Estimated by a model fitted to DFT

interface between Ir(001) and anti-rutile-structured Ti₂N(110) by surrogate r²SCAN+rVV10 (remark: this method has passed no lab check, and failed one on pairs that react) => work of separation W_sep 5.18 J/m²
interface between TiN(001) and rutile-structured RuO₂(100) by surrogate r²SCAN+rVV10 (remark: this method has passed no lab check, and failed one on pairs that react) => work of separation W_sep 2.57 J/m²